{"compound": "monoclinic Mg2 Ni3 O8", "space_group": "C2/m", "method": "ML-HSE06", "estimated band gap Eg [eV]": 2.56}
{"compound": "monoclinic Ag3 Cl8 Mn1", "space_group": "C2/m", "method": "ML-HSE06", "estimated band gap Eg [eV]": 0.00}
{"compound": "CsCd4Ag3Se4F4", "space_group": "P21/c", "method": "ML-HSE06", "estimated band gap Eg [eV]": 1.55}
{"compound": "CsK4GaO4", "space_group": "C2/c", "method": "ML-HSE06", "estimated band gap Eg [eV]": 3.75}
{"compound": "BaRa3Li3VZn4Br28", "space_group": "P63/m", "method": "ML-HSE06", "estimated band gap Eg [eV]": 1.01}
{"compound": "orthorhombic Au1 N1 S1 Si1", "space_group": "Pccn", "method": "ML-HSE06", "estimated band gap Eg [eV]": 1.96}
{"compound": "trigonal NaLa(SO4)2·H2O", "space_group": "P3121", "method": "ML-HSE06", "estimated band gap Eg [eV]": 7.70}
{"compound": "rhombohedral Ba1 Ca1 H2 O5 Ru1", "space_group": "R3m", "method": "ML-HSE06", "estimated band gap Eg [eV]": 2.19}